Surrogate-model predictions

[estimated DFT-HSE06] monoclinic HfO2 in #14, complex formed by a substitutional Cd impurity at the Hf site and an interstitial H atom (Cd(Hf)–H(i)) (remark: shallow levels aren't counted): transition level above valence band (0/-1) = 0.89 eV